Learned estimates of DFT results for real and hypothetical materials (not calculations).

* glassy As₀.₄₃Sb₀.₁₇Te₀.₄: an ML model of a learned potential dens. 5.54 g/cm^3
* Mo3Pd on amorphous ZrO2: ML-DFT (r2SCAN) (remark: a learned potential made the glass; this method failed a lab check) eWF 4.15 eV
* Sc in Cu at 700 K: ML-DFT (r2SCAN) Gibbs energy of GB segregation -0.80 eV
* ZnO(0001̄) covered by Lu: ML-DFT (r2SCAN) interface energy per unit area -7.10 J/m^2